Surrogate-model predictions

Crystal, Space group, System, Theory, Remark, Transition level below conduction band (-1/-2) [eV]
HfZrO4, "Pc, No. 7", "complex formed by an interstitial Be atom and a W-on-Hf substitution, ordered alloy", estimated HSE06, shallow levels aren't counted, 0.85